# Estimates from a network trained on simulations for possibly hypothetical materials (not calculations)

We ran ML-DFT (r2SCAN) on YMg15Pa3Ge5 [P63mc] and found that its elastic constant C13 is 31 GPa.

We ran ML-DFT (r2SCAN) on tetragonal Ca3Sc2O4S2 [#139] and found that its elastic constant C13 is 47 GPa.